Properties predicted by machine learning for possibly hypothetical materials.

| crystal | symmetry | system | functional | remark | result |
|---|---|---|---|---|---|
| monoclinic calcium titanium oxide CaTi2O5 | C2 | calcium vacancy diffusion, ion charge: 2, path: the easiest | ML-HSE06 on a learned potential's paths | - | migration barrier 2.0 eV |
| orthorhombic NaAlF4(010)/rhombohedral Bi2GeTe4(0001) junction | - | - | ML-r²SCAN+rVV10 with HSE06 band edges | - | valence-band edge of NaAlF4 above that of Bi2GeTe4 -4.8 eV |
| (211)-oriented tetragonal intermetallic Mn6V2Ga3Fe surface | I4_1/acd | - | ML-r2SCAN meta-GGA | - | WF 4.1 eV |
| hexagonal BaAgP(0001)/cubic BaTe(100) junction | - | - | ML-r²SCAN+rVV10 with HSE06 band edges | - | valence-band edge of BaAgP above that of BaTe 2.2 eV |
| monolayer Sb2Te3 on TaN(110) | - | - | ML-r²SCAN+rVV10 with HSE06 band edges | this method failed a lab check | n-type Schottky barrier -0.2 eV |
| tetragonal TbTiMn2CdB4Mo3 | P-4m2 | - | ML-r2SCAN meta-GGA | - | plasma frequency 2.4 eV |
| (100)-oriented tetragonal Rb2Li2Cu2SeS2 surface | I-4m2 | from the bulk band edges | ML-r2SCAN meta-GGA | - | ionization potential 3.2 eV |
| orthorhombic intermetallic Sr2MgFe | Amm2 | - | ML-r2SCAN meta-GGA | - | plasma frequency 2.2 eV |
| orthorhombic intermetallic Li2Pd3Au7 | Fmmm | - | ML-r2SCAN meta-GGA | - | plasma frequency 5.7 eV |
| Rh(001)/LaAlO3(10−14) (rhombohedral perovskite structure) interface | - | - | ML-r²SCAN+rVV10 | this method failed a lab check | interface separation energy 1.7 J/m^2 |
| La3Zn3Ga6Te6Se10 | P1 | - | ML-r²SCAN and r²SCAN+rVV10 | - | optical permittivity ε_opt 7.8 |
| hexagonal SnGe7F32 | P6_3mc | - | ML-r2SCAN meta-GGA | - | effective mass of holes 34 m0 |
| (SiO2)0.876(La2O3)0.067(P2O5)0.056 glass | - | - | ML-r²SCAN with HSE06's shift | a learned potential made the glass; this method failed a lab check | predicted Tauc optical gap 6.7 eV |
| monoclinic LuTaO4(11-1) contacted by cubic NiSi2(111) | - | - | ML-r²SCAN+rVV10 with HSE06 band edges | this method failed a lab check | n-type Schottky barrier 1.2 eV |
| tetragonal ThOTe(001) deposited on cubic Bi12GeO20(110) | - | - | ML-r²SCAN+rVV10 | this method failed a lab check | work of separation per unit area 0.3 J/m^2 |
| Li2BaAsP | I4mm | Li on Ba's site | ML-HSE06 hybrid DFT | further charges may be stable | (+/0) level relative to the valence band maximum 0.0 eV |
| tetragonal intermetallic MoRh14Cu | P4/mmm | - | ML-r2SCAN meta-GGA | - | ΔHf 0.0 eV/atom |
| orthorhombic sodium lithium silver sulfide NaLi2Ag3S3 | Pnma | - | ML-HSE06 hybrid DFT | - | predicted VBM–CBM gap 1.8 eV |
| monoclinic sodium lithium tin nitride NaLiSn2N2 | Cm | - | ML-HSE06 hybrid DFT | - | optical permittivity ε_opt 7.1 |
| (SrO)0.51(HfO2)0.49 glass | - | - | ML-r2SCAN meta-GGA | a learned potential made the glass | DC dielectric constant 15 |
| monoclinic C12H15N3S2 | Cc | hydrogen vacancy diffusion, ion charge: 3, path: the easiest | ML-r²SCAN on a learned potential's paths | - | migration barrier 0.6 eV |
| orthorhombic B6C | Cmcm | - | ML-r2SCAN meta-GGA | - | predicted VBM–CBM gap 1.7 eV |
| (TeO2)0.925(Al2O3)0.075 glass | - | - | ML-r²SCAN+rVV10 | a learned potential made the glass | formation energy -1.3 eV/atom |
| orthorhombic intermetallic Fe3Ga2Al | Imma | - | ML-r2SCAN meta-GGA | - | plasma frequency 3.0 eV |